Estimated by a model fitted to DFT

estimated HSE06 hybrid DFT predicts that the complex formed by a substitutional germanium dopant and a silicon vacancy in diamond cubic Si (Fd-3m) (remark: shallow levels aren't counted) has an ε(+1/0) − Ev of 0.21 eV. estimated HSE06 hybrid DFT gives the complex formed by an oxygen-on-indium antisite defect and sodium at an interstitial site in c-In2O3 an association energy (neutral defects, positive = bound) of 1.69 eV.